Estimated by a model fitted to DFT

Task: estimate the ML-estimated r2SCAN+rVV10 result for Pnma CaTiO3(100) on Fm-3m K2S(110).
Answer: work of separation (WoS) 0.83 J m⁻²

Q: What does ML-estimated r2SCAN+rVV10 give for F-43m GaN(110) covered by F-43m GaSb(110)?
A: The work of separation (WoS) is 1.31 J m⁻².

Q: What does ML-estimated r2SCAN+rVV10 give for P4/mbm V3B2(201) on Cmcm NbB(010)?
A: The work of separation (WoS) is 4.89 J m⁻².

Task: estimate the ML-estimated r2SCAN+rVV10 result for Al(111) on WB(110) (α-MoB structure) (remark: this method has passed no lab check, and failed one on pairs that react).
Answer: interfacial cleavage energy 2.74 J m⁻²

Q: What does ML-estimated r2SCAN+rVV10 give for Fm-3m Al(100) on Pa-3 ZnSe2(100) (remark: this method failed a lab check: work of separation)?
A: The work of separation (WoS) is 1.7 J m⁻².

Task: estimate the ML-estimated r2SCAN+rVV10 result for P63/mmc Re(0001) covered by P63/mmc ScTe(10-13).
Answer: work of separation (WoS) 2.67 J m⁻²

Task: estimate the ML-estimated r2SCAN+rVV10 result for F-43m AlP(110) covered by P63/mmc RhTe(10-10) (remark: this method failed a lab check: work of separation).
Answer: work of separation (WoS) 1.4 J m⁻²

Q: What does ML-estimated r2SCAN+rVV10 give for the Bi(0001)/LaOCl(001) interface (remark: this method failed a lab check: a work of adhesion's change between two substrates)?
A: The interfacial cleavage energy is 0.27 J m⁻².

Task: estimate the ML-estimated r2SCAN+rVV10 result for Ga(010) on LiF(001) (rock salt structure) (remark: this method failed a lab check: a work of adhesion's change between two substrates).
Answer: interfacial cleavage energy 0.23 J m⁻²

Q: What does ML-estimated r2SCAN+rVV10 give for P-4m2 HgCdTe2(001) [zincblende (100)] covered by Fm-3m Cu(111) (remark: this method failed a lab check: work of separation)?
A: The work of separation (WoS) is 1.1 J m⁻².

Task: estimate the ML-estimated r2SCAN+rVV10 result for Fd-3m Co3O4(110) covered by P-4m2 AlGaAs2(100) [zincblende (110)].
Answer: work of separation (WoS) 2.4 J m⁻²

Task: estimate the ML-estimated r2SCAN+rVV10 result for F-43m InP(110) covered by Pm-3m RbAu(110).
Answer: work of separation (WoS) 0.72 J m⁻²

Task: estimate the ML-estimated r2SCAN+rVV10 result for I4/mmm K2HgO2(001) covered by Fm-3m Cu(100) (remark: this method failed a lab check: work of separation).
Answer: work of separation (WoS) 0.42 J m⁻²

Q: What does ML-estimated r2SCAN+rVV10 give for F-43m InSb(100) covered by P42/mnm ZnF2(100)?
A: The work of separation (WoS) is 0.55 J m⁻².

Q: What does ML-estimated r2SCAN+rVV10 give for Pnma GdAlO3(001) on P63mc CdSe(11-20)?
A: The work of separation (WoS) is 0.47 J m⁻².

Q: What does ML-estimated r2SCAN+rVV10 give for P21/c Pd7Se2(001) covered by P63/m Nb3Te4(10-10)?
A: The work of separation (WoS) is 1.9 J m⁻².

Q: What does ML-estimated r2SCAN+rVV10 give for Cmcm TaB(111) on Pm-3m TiRu(110)?
A: The work of separation (WoS) is 4.72 J m⁻².

Task: estimate the ML-estimated r2SCAN+rVV10 result for Fm-3m PtSn2(111) on R-3m SmSI(0001) (remark: this method failed a lab check: work of separation).
Answer: work of separation (WoS) 0.35 J m⁻²

Q: What does ML-estimated r2SCAN+rVV10 give for the Fe(110)/Hf-terminated HfB2(0001) interface (remark: this method has passed no lab check, and failed one on pairs that react)?
A: The interfacial cleavage energy is 4.87 J m⁻².

Task: estimate the ML-estimated r2SCAN+rVV10 result for P6/mmm ThNi2(10-10) on P-3m1 Ta2C(0001).
Answer: work of separation (WoS) 5.26 J m⁻²

Q: What does ML-estimated r2SCAN+rVV10 give for F-43m BeS(100) covered by Pm-3m SrHg(100) (remark: this method failed a lab check: work of separation)?
A: The work of separation (WoS) is 1.44 J m⁻².

Task: estimate the ML-estimated r2SCAN+rVV10 result for the CuPd(110)/Cu2O(111) interface (remark: this method failed a lab check: a work of adhesion's change between two substrates).
Answer: interfacial cleavage energy 2.17 J m⁻²

Task: estimate the ML-estimated r2SCAN+rVV10 result for Fd-3m TiW(111) [bcc (111)] covered by Fm-3m TiC(100).
Answer: work of separation (WoS) 3.38 J m⁻²

Task: estimate the ML-estimated r2SCAN+rVV10 result for the Ir(001)/VSi-terminated V3Si(001) interface (remark: this method has passed no lab check, and failed one on pairs that react).
Answer: interfacial cleavage energy 6.14 J m⁻²